These calculated values have been blurred a little, so none is exact.

For pyrochlore Bi2Ru2O7(100)/cubic MgTe2(100) (remark: this method failed a lab check: a barrier's change between two metals on one substrate), the approximate r²SCAN+rVV10 with HSE06 band edges p-type barrier height is about 0.88 eV.
We report the approximate HSE06 binding energy E_b for neutral pair from neutral constituents (energy released on pairing) for a Be–Ca defect pair (Be_{Ga}–Ca_{Ga}) in gallium nitride as about 0.7 eV.
Note on Mn in place of Al or Ga at the interface of Al0.25Ga0.75N on GaN(0001) (2.85×10¹⁴ per cm²): energy for Al-site substitution in the second Al0.25Ga0.75N atomic layer with respect to the main interfacial site with approximate r2SCAN is about 0.04 eV.
In the approximate r2SCAN description of a largely disordered Ni3Hf/amorphous HfO2 stack, with 7 interfacial O atoms per nm² (remark: a learned potential made the glass), the unrelaxed W_ad is 3.80 J/m^2.
The conduction-band offset (In0.3125Ga0.6875As minus In0.4375Al0.5625As0.4375P0.5625) for In0.4375Al0.5625As0.4375P0.5625/In0.3125Ga0.6875As on GaAs(001), according to approximate HSE06+SOC, is -0.4 eV.
We report the approximate HSE06 metastable (0/+) level relative to the valence band maximum for a Sn–Cu defect pair (Sn_{Si}–Cu_{i}) in alpha-quartz silica (P3221) as about 4.71 eV.
Approximate r²SCAN+rVV10 with HSE06 band edges conduction-band offset (WSSe minus Mo0.5W0.5S2) for a WSSe/Mo0.5W0.5S2 van der Waals heterostructure: 0.66 eV.
In the approximate HSE06+SOC description of the AlGaSb (Al fraction 0.125)/Al0.9375Ga0.0625As0.25Sb0.75 heterojunction on InAs(001), the conduction-band offset (Al0.9375Ga0.0625As0.25Sb0.75 minus Al0.125Ga0.875Sb) is 0.0 eV.
Q: What is the approximate HSE06 E_seg (from bulk Si) for nitrogen occupying Ge or Si lattice sites at the interface of germanium on (001)-oriented silicon (areal density 1.69 × 10¹⁴ cm⁻²) (remark: another sort of site lies lower)? A: about -0.06 eV.
The relative energy when substituting for Ga in the first GaN atomic layer (main interface site = 0) obtained with approximate HSE06 for scandium substituted for gallium or indium at the interface between In0.25Ga0.75N and the GaN(0001) substrate (areal density 2.85 × 10¹⁴ cm⁻²) (remark: a nearly equal site gives another shift) is 0.00 eV.
In the approximate HSE06 description of As on B's site next to interstitial H in cubic BAs (F-43m), the binding energy E_b for neutral pair from neutral constituents (energy released on pairing) is about 1.72 eV.
The entry for a La–Y defect pair (La_{Zr}–Y_{Zr}) in zircon (ZrSiO4) records the approximate HSE06 binding energy E_b for (La_{Zr}-Y_{Zr})[2-] from La_{Zr}[-] + Y_{Zr}[-] (energy released on pairing) as -0.39 eV.
We consider a vacancy of Ga next to interstitial H in β-Ga2O3 (C2/m) (remark: v_Ga–H_i can rearrange into a lower defect), for which the approximate HSE06 metastable (-/0) level's depth below the conduction band minimum is about 3.22 eV.
[approximate r2SCAN] The metastable (3-/2-) level relative to the valence band maximum for an Al–Mg defect pair (Al_{Zr}–Mg_{Zr}) in m-zirconium dioxide is 0.4 eV.
Within the approximate r2SCAN approximation, the Gibbs energy of GB segregation for Sb in Ti at 450 K takes the value about -0.26 eV.
